# A fitted model's guesses for real and hypothetical materials (not simulated directly)

ML-r²SCAN run on Ni host with C solute at T = 550 K finished: GB segregation free energy = -0.82 eV
ML-r²SCAN run on C in Al at 700 K finished: GB segregation free energy = -0.46 eV
ML-r²SCAN run on Co host with F solute at T = 650 K finished: GB segregation free energy = -1.28 eV
ML-r²SCAN run on Ti host with Ca solute at T = 600 K finished: GB segregation free energy = -0.32 eV
ML-r²SCAN run on Zn in hcp Co at 900 K finished: GB segregation free energy = -0.13 eV
ML-r²SCAN run on F in Ni at 800 K finished: GB segregation free energy = -1.42 eV
ML-r²SCAN run on Al host with S solute at T = 550 K finished: GB segregation free energy = -1.06 eV
ML-r²SCAN run on Ir host with Mn solute at T = 400 K finished: GB segregation free energy = -0.19 eV
ML-r²SCAN run on S in Ni at 650 K finished: GB segregation free energy = -1.23 eV
ML-r²SCAN run on tin in hexagonal close-packed cobalt at 600 K finished: GB segregation free energy = -0.56 eV
ML-r²SCAN run on Mo host with Li solute at T = 800 K finished: GB segregation free energy = -0.57 eV
ML-r²SCAN run on Ag host with La solute at T = 850 K finished: GB segregation free energy = -0.88 eV